# Approximate values from a learned model for known or invented materials

Task: estimate the ML-r2SCAN+rVV10 result for amorphous Zn₃₉.₆Si₃.₈Al₃.₈O₅₂.₈ (remark: a learned potential made the glass).
Answer: formation energy E_f -1.9 eV per atom